These calculated values have been blurred a little, so none is exact.

The (4+/3+) CTL below the CBM obtained with approximate HSE06 for N on O's site next to S on O's site in wurtzite ZnO (P63mc) (remark: N_O–S_O(+4) may not be converged; N_O–S_O can rearrange into a lower defect) is 2.91 eV.
If approximate r²SCAN is used for crystalline MoZn on top of amorphous HfO₂, interfacial oxygen 4.5 nm⁻² (remark: a learned potential made the glass), the resulting unrelaxed Wad is about 3.02 J/m2.
Note on Nb₃In on top of amorphous ZrO₂ (remark: a learned potential made the glass): unrelaxed Wad with approximate r²SCAN is about 2.04 J/m2.
[approximate r²SCAN+rVV10 with HSE06 band edges] The valence band offset ΔEv (positive if lower in Al₂O₃) for the rhombohedral LiRhO₂(0001)/rhombohedral Al₂O₃(01-12) interface is 1.31 eV.
For the binding energy (Ga_Si[−] + Sn_Si[−] → (Ga_Si-Sn_Si)[2−], energy cost of separating the pair) of a Ga–Sn defect pair (Ga_Si–Sn_Si) in alpha-quartz SiO₂ (P3₂21) (remark: some electrons of Ga_Si–Sn_Si(-2) may be the host's own), approximate HSE06 yields about -1.38 eV.
The value we adopt for the approximate r²SCAN barrier to long-range migration in three dimensions of interstitial Br (Brᵢ) diffusion in GaAs (gallium arsenide) (F-43m, zinc-blende, q=+1) is 1.26 eV.
For reference, the approximate HSE06 binding energy (neutral pair from neutral constituents, energy cost of separating the pair) for a Zr–vacancy defect pair (Zr_Y–V_O) in cubic Y₂O₃ is 0.47 eV.
If you need the binding energy (neutral pair from neutral constituents, energy cost of separating the pair) for Al on Hf's site next to Si on Hf's site in HfZrO4 (Pc, an ordered alloy), approximate HSE06 gives about 0.39 eV.
Estimated binding energy (N_O[0] + N_O[+] → (N_O-N_O)[+], energy cost of separating the pair) for a N–N defect pair (N_O–N_O) in rhombohedral LaAlO₃ (R-3c) (approximate PBE0): 2.29 eV.
Evaluating the lowest energy found at a separation of 4.49 Å relative to the nearest-neighbor pair (charge state -3) for a C–In defect pair (C_O–In_Hf) in monoclinic HfO₂ (P2₁/c) with approximate r²SCAN gives 0.32 eV.
The approximate r²SCAN result for the migration barrier along [0 1 0] of interstitial Na (Naᵢ) diffusion in Ga₂O₃ (gallium oxide) (C2/m, β-phase, q=+1) is 0.39 eV.
The approximate HSE06 value of the barrier to long-range migration in three dimensions for interstitial S (Sᵢ) diffusion in ordered Si₀.₅Ge₀.₅ (F-43m, ordered zinc-blende, q=0) (remark: The program warned of excitonic_instability at the lowest form or on the highest hop, so an electronic state may not be the lowest; At the highest saddle the closed shell isn't the lowest electronic state) is 1.96 eV.
Approximate HSE06 + spin-orbit coupling predicts the conduction band offset ΔEc (positive if lower in GaSb) for GaSb/In0.625Al0.3125Ga0.0625As0.8125Sb0.1875 on GaSb(001) to be about -0.46 eV.
Here the lowest energy found at a separation of 4.83 Å relative to the nearest-neighbor pair (charge state 0) for a Zn–vacancy defect pair (Zn_Sn–V_O) in rutile SnO₂ is given by approximate r²SCAN as about 1.1 eV.
Turning to a Hf–Mg defect pair (Hf_Al–Mg_Al) in rhombohedral LaAlO₃, the approximate HSE06 (2+/+) CTL above the VBM amounts to 0.1 eV.
In this work, the activation barrier for 3D migration (upper bound) for O-vacancy-assisted migration of O-site Cl in Ga₂O₃ (gallium oxide) (C2/m, β-phase, q=+3) (remark: The guest and the vacancy have formal charges of one sign, so they may repel, and be kept together only by the definition) at the approximate r²SCAN level is about 3.36 eV.
[approximate HSE06] The binding energy (Bi_Si[+] + C_Si[0] → (Bi_Si-C_Si)[+], energy cost of separating the pair) for a Bi–C defect pair (Bi_Si–C_Si) in diamond cubic Si (Fd-3m) is about -0.38 eV.
